Machine-learning estimates, not calculations

Calculations on I41/amd Sn(100) on C2/m Ni3Sn4(001) with ML-estimated r2SCAN+rVV10 yield a work of separation of 1.38 J/m². With ML-estimated r2SCAN+rVV10, we obtain for the rhombohedral RbLaSe2(10-14)/hexagonal MoTe2(0001) interface a work of separation of 0.33 J/m².